Estimates, from a fitted model

Columns: ML-estimated thermal conductivity k [W m⁻¹ K⁻¹]; ML-estimated Young modulus [GPa]; ML-estimated polycrystalline bulk modulus [GPa]
Si3P4Pd: 9.0 139 109
MgAs: 2.34 76 54
HLuW2O8: 2.71 110 126
Ag5CsS3: 0.228 34.3 39.2
BPO3: 9.1 37.8 21.9
PtSeO4: 5.5 68 57
ZnIn2Bi6Te4Se9: 0.495 42.0 39.4
TmAG: 8.9 278 190
NiGa2: 73 116 117
BeSiP2: 65 175 105
KLu(TeO4)2: 3.05 104 86
Cd3Ho2Sb4Se12: 0.53 47.9 41.7
Sc0.21Al0.79N: 9.2 253 178
BiKSeO: 0.89 49.3 39.4
FeTe0.96S0.04: 2.84 52 34.0
TaMnO3: 4.26 193 180
Zn0.81Mg0.19Se: 4.34 67 61
LiEr0.32Yb0.68F4: 2.71 102 78
H9C6Se3I: 2.15 11.3 9.5
La4SiNb4: 1.91 73 65
Ag3In3Te2Se12: 0.50 33.4 28.0
NbCsS3: 0.73 30.7 21.8
LiBiTe2: 0.70 42.5 30.4
Ga2Pt3O9: 16.4 222 220
Zr0.65Ti0.35CoSb: 12.3 197 132
TaBIn: 29.8 235 164
orthorhombic CrOBr0.25Cl0.75 [Pmmn, orthorhombic]: 8.1 61 29.0
Zn4SeTe2.88S0.12: 4.38 67 56
BiCuSBr2: 0.73 39.0 34.3
Ta4Ho6O19: 2.37 207 159
Mn4CeSi12: 6.6 276 142
Hg2In4Cs2Te8Se: 0.333 27.2 19.1